# ML estimates for materials that may not exist

ML-r²SCAN run on KHP2O6 in P-1 finished: valence-band separation Ev1 − Ev2 = 0.010 eV